Neural-network predictions for known or invented materials

ML-DFT-r2SCAN predicts that barium plutonium oxide (Ba₆PuO₈) in Fm-3m, No. 225 has a cohesive energy of 5.47 eV/atom.
ML-r2SCAN+rVV10 predicts that zinc gallium arsenide (ZnGa₂As₂) in R-3m, No. 166 has a cohesive energy of 2.90 eV/atom.
ML-DFT-r2SCAN predicts that intermetallic ScMgRhGa in F-43m, No. 216 has a cohesive energy of 4.12 eV/atom.
ML-DFT-r2SCAN predicts that Ra16Sr7HgU8O48 in I4/mmm has a cohesive energy of 5.88 eV/atom.
ML-DFT-r2SCAN predicts that titanium osmium platinum antimonide (Ti₂OsPtSb₂) in I-42d, No. 122 has a cohesive energy of 5.50 eV/atom.
ML-DFT-r2SCAN gives vanadium copper gallium carbide (VCuGaC) in P-3m1, No. 164 a cohesive energy of 4.98 eV/atom.
ML-DFT-r2SCAN gives intermetallic YTi₅Al₅In in Pnnm, No. 58 a cohesive energy of 4.41 eV/atom.
ML-DFT-r2SCAN gives magnesium vanadium chromium sulfide (Mg₃VCrS₇) in P6₃mc, No. 186 a cohesive energy of 4.13 eV/atom.
ML-DFT-r2SCAN gives HfZrAu4 in I41/amd a cohesive energy of 4.92 eV/atom.
ML-DFT-r2SCAN predicts that intermetallic Al₂CaIn₂ in Pnma, No. 62 has a cohesive energy of 3.02 eV/atom.
ML-DFT-r2SCAN gives intermetallic Ni₃OsRh₂W₃ in Imm2, No. 44 a cohesive energy of 6.49 eV/atom.
ML-DFT-r2SCAN predicts that K2CuNb3O9 in P3m1 has a cohesive energy of 5.92 eV/atom.
ML-DFT-r2SCAN gives intermetallic Ni₄Pd₁₁Mg in I4/mmm, No. 139 a cohesive energy of 4.21 eV/atom.
ML-DFT-r2SCAN predicts that Y3Co2Sn4 in C2/m has a cohesive energy of 4.41 eV/atom.
ML-DFT-r2SCAN predicts that intermetallic MgAlAuGa in F-43m, No. 216 has a cohesive energy of 3.11 eV/atom.
ML-DFT-r2SCAN gives LiPdIO₆ in P312, No. 149 a cohesive energy of 3.37 eV/atom.
ML-r2SCAN+rVV10 gives potassium lithium aluminum telluride (KLiAl₂Te₄) in R-3m, No. 166 a cohesive energy of 3.31 eV/atom.
ML-DFT-r2SCAN gives intermetallic Mg₁₄FePd in Amm2, No. 38 a cohesive energy of 2.03 eV/atom.
ML-r2SCAN+rVV10 predicts that Rb4AuO4 in I4/m has a cohesive energy of 3.19 eV/atom.
ML-r2SCAN+rVV10 gives Th2Co2In in Cmmm a cohesive energy of 5.36 eV/atom.
ML-DFT-r2SCAN predicts that TiAu14Sn in Amm2 has a cohesive energy of 3.56 eV/atom.
ML-DFT-r2SCAN gives LiGd₈Cu₃P₄O₈ in Aem2, No. 39 a cohesive energy of 6.02 eV/atom.
ML-DFT-r2SCAN gives intermetallic LaHf₄Pd₂ in P4/nmm, No. 129 a cohesive energy of 5.77 eV/atom.
ML-DFT-r2SCAN gives intermetallic PtGa₅ in P2₁/m, No. 11 a cohesive energy of 3.59 eV/atom.
ML-r2SCAN+rVV10 predicts that H₈C₇N₁₂ in R-3, No. 148 has a cohesive energy of 4.71 eV/atom.
ML-DFT-r2SCAN gives intermetallic La₁₁Mn₄In₉ in Cmmm, No. 65 a cohesive energy of 3.68 eV/atom.
ML-DFT-r2SCAN predicts that nickel palladium fluoride (Ni₂PdF₈) in C2/m, No. 12 has a cohesive energy of 3.67 eV/atom.
ML-r2SCAN+rVV10 predicts that Ga₃AsIn in C2/m, No. 12 has a cohesive energy of 3.00 eV/atom.
ML-DFT-r2SCAN gives LaMgPtGa2 in Imm2 a cohesive energy of 4.23 eV/atom.
ML-DFT-r2SCAN predicts that titanium magnesium nickel silicide (Ti₄Mg₃NiSi₁₆) in P4/mmm, No. 123 has a cohesive energy of 4.47 eV/atom.
ML-DFT-r2SCAN predicts that palladium aluminum silicide (Pd₅Al₄Si₂) in P-3m1, No. 164 has a cohesive energy of 4.68 eV/atom.
ML-DFT-r2SCAN gives calcium magnesium iodide (Ca₂Mg₃I₂) in C2/m, No. 12 a cohesive energy of 2.40 eV/atom.